Mo3Cr(PO4)6 (No. 146) / ML-r²SCAN+U / Ranganathan–Ostoja-Starzewski anisotropy index: 0.81
PrPd2Al2 (No. 139) / ML-r²SCAN / Ranganathan–Ostoja-Starzewski anisotropy index: 1.36
GaTeAs (No. 1) / ML-r²SCAN+rVV10 / Ranganathan–Ostoja-Starzewski anisotropy index: 1.96
NiRh4CoAl2 (No. 123) / ML-r²SCAN / Ranganathan–Ostoja-Starzewski anisotropy index: 0.37
Zr2Be15Ga6Ni5 (Fm-3m) / ML-r²SCAN / Ranganathan–Ostoja-Starzewski anisotropy index: 0.043
TiTa4Nb (No. 164) / ML-r²SCAN / Ranganathan–Ostoja-Starzewski anisotropy index: 0.087
LuSc3O6 (Ia-3) / ML-r²SCAN / Ranganathan–Ostoja-Starzewski anisotropy index: 0.064
SrP2GaCu (No. 129) / ML-r²SCAN / Ranganathan–Ostoja-Starzewski anisotropy index: 0.81
BaHfSe3 (No. 61) / ML-r²SCAN+rVV10 / Ranganathan–Ostoja-Starzewski anisotropy index: 0.57
Al2TaSi2 (No. 127) / ML-r²SCAN / Ranganathan–Ostoja-Starzewski anisotropy index: 0.76
RbBi(SO4)2 (No. 148) / ML-r²SCAN / Ranganathan–Ostoja-Starzewski anisotropy index: 1.01
Ca4La6Ge17 (P-1) / ML-r²SCAN / Ranganathan–Ostoja-Starzewski anisotropy index: 0.37
GaRhAl2 (No. 123) / ML-r²SCAN / Ranganathan–Ostoja-Starzewski anisotropy index: 2.14
Sc3ZnNi8 (No. 160) / ML-r²SCAN / Ranganathan–Ostoja-Starzewski anisotropy index: 0.227
Y4MgZr4ScSe16 (Imm2) / ML-r²SCAN+rVV10 / Ranganathan–Ostoja-Starzewski anisotropy index: 0.53
NbCoAlIn (No. 119) / ML-r²SCAN / Ranganathan–Ostoja-Starzewski anisotropy index: 0.62
Y2ZnFeO4 (No. 10) / ML-r²SCAN+U / Ranganathan–Ostoja-Starzewski anisotropy index: 1.48
C13H23Cl3O3 (No. 1) / ML-r²SCAN+rVV10 / Ranganathan–Ostoja-Starzewski anisotropy index: 1.60
NiPd4Ga (No. 12) / ML-r²SCAN / Ranganathan–Ostoja-Starzewski anisotropy index: 1.88
Ti3Hg2C2 (No. 166) / ML-r²SCAN / Ranganathan–Ostoja-Starzewski anisotropy index: 0.90
TaTi8Nb3Se24 (No. 12) / ML-r²SCAN+rVV10 / Ranganathan–Ostoja-Starzewski anisotropy index: 3.1
Ti5ZnHf2 (I4/mmm) / ML-r²SCAN / Ranganathan–Ostoja-Starzewski anisotropy index: 1.22
Sc5TaS4 (C2/m) / ML-r²SCAN / Ranganathan–Ostoja-Starzewski anisotropy index: 0.87
C9H8BrNO2 (No. 2) / ML-r²SCAN+rVV10 / Ranganathan–Ostoja-Starzewski anisotropy index: 4.9